{"formula": "Sc2UO6 (10-11)", "sg": "P321, No. 150", "case": "from the bulk band edges", "xc": "ML-r²SCAN", "ionization potential [eV]": 7.30}